These calculated values have been blurred a little, so none is exact

At the approximate DFT-HSE06 level, In on Zn's site next to Si on Zn's site in wurtzite ZnO (P63mc) shows a binding energy Eb (positive = bound) for neutral defects of -0.79 eV.
According to approximate DFT-HSE06, the Fᵢ–Fᵢ complex in cubic In₂O₃ (remark: F_i–F_i(+1) can rearrange into a lower defect; F_i–F_i can rearrange into a lower defect; F_i(+1) can rearrange into a lower defect; F_i can rearrange into a lower defect) has a binding energy Eb (positive = bound) for Fᵢ⁰ + Fᵢ⁺ -> (Fᵢ-Fᵢ)⁺ of 0.44 eV.
At the approximate DFT-HSE06 level, Fe on Ga's site next to a vacancy of N in wurtzite GaN (P63mc) shows a binding energy Eb (positive = bound) for Fermi level at the conduction band minimum of 1.64 eV.
According to approximate DFT-HSE06, the B_Ge–B_Ge complex in Ge has a binding energy Eb (positive = bound) for B_Ge⁻ + B_Ge⁻ -> (B_Ge-B_Ge)²⁻ of -0.61 eV.
According to approximate DFT-HSE06, the Hf_Si–C_Si complex in alpha-quartz SiO₂ (remark: C_Si–Hf_Si can rearrange into a lower defect) has a binding energy Eb (positive = bound) for C_Si⁺ + Hf_Si⁰ -> (C_Si-Hf_Si)⁺ of 1.06 eV.
At the approximate DFT-HSE06 level, the Cᵢ–Cl_C complex in 4H-SiC (remark: Cl_C–C_i(-1) has rearranged away from the named sites) shows a binding energy Eb (positive = bound) for Cl_C⁰ + Cᵢ⁻ -> (Cl_C-Cᵢ)⁻ of 3.62 eV.
According to approximate DFT-HSE06, the Hᵢ–Al_Hf complex in ordered Hf₀.₅Zr₀.₅O₂ (Pc, no. 7) (long-range-ordered alloy) has a binding energy Eb (positive = bound) for Al_Hf⁻ + Hᵢ⁻ -> (Al_Hf-Hᵢ)²⁻ of -0.02 eV.
At the approximate DFT-HSE06 level, the Oᵢ–Nb_Hf complex in monoclinic HfO₂ shows a binding energy Eb (positive = bound) for Nb_Hf⁺ + Oᵢ²⁻ -> (Nb_Hf-Oᵢ)⁻ of 1.15 eV.
According to approximate DFT-HSE06, Al on Y's site next to Hf on Y's site in cubic Y2O3 (Ia-3) has a binding energy Eb (positive = bound) for Al_Y⁰ + Hf_Y⁺ -> (Al_Y-Hf_Y)⁺ of 0.1 eV.
According to approximate DFT-HSE06, the P_Ge–F_O complex in alpha-quartz GeO₂ (P3₁21, no. 152) has a binding energy Eb (positive = bound) for Fermi level in the middle of the gap of -0.56 eV.
According to approximate DFT-HSE06, the V_O–La_Hf complex in hafnon (HfSiO₄) has a binding energy Eb (positive = bound) for Fermi level at the valence band maximum of 0.53 eV.
At the approximate DFT-HSE06 level, the Si_B–Si_B complex in c-BAs shows a binding energy Eb (positive = bound) for Si_B⁺ + Si_B⁺ + e⁻ -> (Si_B-Si_B)⁺ of -0.49 eV.